Estimates for ideal, clean interfaces

| Formula | Method | Remark | Work of separation per unit area [J/m^2] |
|---|---|---|---|
| tetragonal NbP(101) on top of delafossite PtCoO₂(0001) | surrogate r²SCAN+rVV10 | - | 5.5 |
| orthorhombic Ru₅Si₃(110) on top of hexagonal Ta₃AlC₂(0001) | surrogate r²SCAN+rVV10 | - | 5.2 |
| C15 PrMg₂(110) on top of orthorhombic BaPbO₃(100) | surrogate r²SCAN+rVV10 | this method failed a lab check: work of separation | 4.3 |
| P63/mmc Pt2Si3(0001) on P63/mmc La(0001) | surrogate r²SCAN+rVV10 | - | 3.5 |
| TiO₂(100) [P4₂/mnm] on top of trigonal BiPO₄(10-10) | surrogate r²SCAN+rVV10 | - | 0.6 |
| monoclinic HfS₃(001) on top of tetragonal CuInSe₂(101) | surrogate r²SCAN+rVV10 | - | 0.2 |
| orthorhombic W₂C(010) on top of orthorhombic CuTe(001) | surrogate r²SCAN+rVV10 | - | 1.6 |
| P63mc CdS(11-20) on Fd-3m ZnAl2S4(110) | surrogate r²SCAN+rVV10 | - | 0.6 |
| tetragonal Sr₃Ti₂O₇(001) on top of rhombohedral AgScO₂(0001) | surrogate r²SCAN+rVV10 | - | 1.1 |
| rhombohedral ZnTiO₃(10-14) on top of tetragonal ZrO₂(100) | surrogate r²SCAN+rVV10 | - | 1.7 |
| tetragonal CoSn₂(110) on top of B2 PrMg(100) | surrogate r²SCAN+rVV10 | - | 2.8 |
| tetragonal Nb₄O₅(100) on top of cubic Co₂MnSi(110) | surrogate r²SCAN+rVV10 | - | 3.2 |